Learned estimates of DFT results.

Sc5Nb3Fe3Ir3Pd10 (P63/mmc)
functional: ML-r2SCAN
reflectance (633 nm): 57.3 %

Ba4Sr3Ca (C2/m)
functional: ML-r2SCAN
reflectance (633 nm): 63.8 %

Pt18Zn11B8 (P4/mbm)
functional: ML-r2SCAN
reflectance (633 nm): 54.8 %

Sc8CP3Bi3 (R-3m)
functional: ML-r2SCAN
reflectance (633 nm): 42.4 %

YCoZn2Al (Imm2)
functional: ML-r2SCAN
reflectance (633 nm): 59.7 %

MoIrPt2 (I4/mmm)
functional: ML-r2SCAN
reflectance (633 nm): 65.4 %

HfTi2Ta (P4/mmm)
functional: ML-r2SCAN
reflectance (633 nm): 52.9 %

KPd5P3 (Cmcm)
functional: ML-r2SCAN
reflectance (633 nm): 55.1 %

YPdCd (P-62m)
functional: ML-r2SCAN
reflectance (633 nm): 56.8 %

TiTa3Ag4 (P4/mmm)
functional: ML-r2SCAN
reflectance (633 nm): 60.1 %

FeGe3Rh3F (I4/mmm)
functional: ML-r2SCAN
reflectance (633 nm): 50.7 %

BaNiHg2 (R3m)
functional: ML-r2SCAN
reflectance (633 nm): 53.5 %

Y3IrAg2 (P4/mmm)
functional: ML-r2SCAN
reflectance (633 nm): 50.0 %

NiCuO2 (R-3m)
functional: ML-r²SCAN+U
reflectance (633 nm): 26.9 %

Ag4Ge2S5 (R-3m)
functional: ML-r²SCAN+rVV10
reflectance (633 nm): 28.9 %

MgIn2Ga (R3m)
functional: ML-r2SCAN
reflectance (633 nm): 83.7 %